Surrogate-model predictions

hexagonal SiC (P6_3mc, hexagonal), Ta_i diffusion, 4H, singly positive
functional: surrogate r²SCAN
migration barrier: 2.34 eV